Estimated by a model fitted to DFT

ML-estimated HSE06 gives Al on Hf's site next to Re on Hf's site in HfO2 in Pca21 (remark: shallow levels aren't counted) a trap level E_t − E_v (5-/6-) of 5.74 eV.
ML-estimated HSE06 predicts that a nearest-neighbor Si_C–In_Si pair in 4H-SiC in P6₃mc has a pairing energy ((In_Si-Si_C)⁰ formed from In_Si⁰ + Si_C⁰, > 0 is attractive) of 0.69 eV.